Estimated by a model fitted to DFT

Formula & Space group & Case & Method & Remark & Result \\
\hline
4H-SiC & P6$_3$mc, hexagonal & $\mathrm{Lu_{i}}$ migration, singly positive & ML-estimated r²SCAN & - & migration barrier 2.2 eV \\
monoclinic ZrO$_2$ & P2$_1$/c, monoclinic & $\mathrm{Zn_{i}}$ migration, net charge 0 & estimated HSE06 & - & migration barrier 2.17 eV \\
c-Si & - & complex formed by a substitutional Pt atom and interstitial vanadium & ML-estimated HSE06 & - & E$_b$ (> 0 is attractive) for $\mathrm{Pt_{Si}}^{1-}$ + $\mathrm{vanadium_{i}}^{1+}$ ⇌ ($\mathrm{Pt_{Si}}$-$\mathrm{vanadium_{i}}$)$^{0}$ 1.47 eV \\
C & Fd-3m & B on C's site next to Si on C's site & ML-predicted HSE06 & shallow levels aren't counted & (1+/0) charge transition level above the VBM 0.29 eV \\
bulk 2H-MoS$_2$ & P6$_3$/mmc, hexagonal & $\mathrm{O_{i}}$ migration, doubly negative & ML-r²SCAN & - & migration barrier 1.51 eV \\
monoclinic HfO$_2$ & P2$_1$/c, monoclinic & $\mathrm{S_{i}}$ migration, net charge 0 & ML-predicted r²SCAN & - & migration barrier 1.64 eV \\
ordered ferroelectric Hf$_{0.5}$Zr$_{0.5}$O$_2$ & Pc, monoclinic & $\mathrm{B_{i}}$ migration, singly positive & ML-r²SCAN & - & migration barrier 1.35 eV \\
rutile GeO$_2$ & P4$_2$/mnm, tetragonal & complex formed by As incorporated on the Ge sublattice and Ga incorporated on the Ge sublattice ($\mathrm{As_{Ge}}$–$\mathrm{Ga_{Ge}}$) & ML-estimated HSE06 & - & E$_b$ (> 0 is attractive) for neutral defects 3.97 eV \\